Surrogate-model predictions

{"formula": "β-Ga2O3", "sg": "C2/m", "case": "1NN complex of one Re atom in place of a host Ga atom with the Cl_i defect", "xc": "ML-predicted HSE06", "binding energy (positive if they attract) (Fermi level at the conduction band's bottom) [eV]": 0.72}
{"formula": "corundum (Al2O3)", "case": "Be_Al-Mg_Al pair", "xc": "ML-HSE06", "reaction energy gain for Be_Al(0) + Mg_Al(-1) → Be_Al–Mg_Al(-1) [eV]": 0.22}